Machine-learning estimates, not calculations

We ran estimated r2SCAN+rVV10 on TiSi₂(001) (Cmcm) on a CuInSe₂(101) substrate (remark: this method failed a lab check: work of separation) and found that its work of separation is 1.34 J/m².
When I4/mmm SnF4(001) on P42/nmc HgI2(001) is calculated with estimated r2SCAN+rVV10, the work of separation is 0.15 J/m².
We ran estimated r2SCAN+rVV10 on TiRe(100) on a hexagonal CdS(112̄0) substrate (remark: this method failed a lab check: work of separation) and found that its work of separation is 2.31 J/m².
We ran estimated r2SCAN+rVV10 on Ba₃V₂O₈(011̄2) on a CuGaSe₂(110) substrate and found that its work of separation is 0.8 J/m².
When PdTe₂(0001) on a Co₂Al₉(101) substrate is calculated with estimated r2SCAN+rVV10, the work of separation is 1.66 J/m².
We ran estimated r2SCAN+rVV10 on Cs₂TeBr₆(100) on a Sr₂ZnN₂(001) substrate and found that its work of separation is 0.24 J/m².
When Ti₅Si₃(0001) on a TiRu(111) substrate is calculated with estimated r2SCAN+rVV10, the work of separation is 5.37 J/m².
When R-3m PdCoO2(01-12) on Fm-3m Pd(110) is calculated with estimated r2SCAN+rVV10, the work of separation is 2.24 J/m².